# A fitted model's guesses for known or invented materials (not simulated directly)

[ML-HSE06] cubic elemental silicon (Si) in Pm-3n, No. 223, (310) facet, from the bulk band edges: ionization potential = 5.61 eV
[ML-r2SCAN] BaTiO3 in Imma, neutral Ti vacancy, Ti-rich: formation enthalpy = 13.82 eV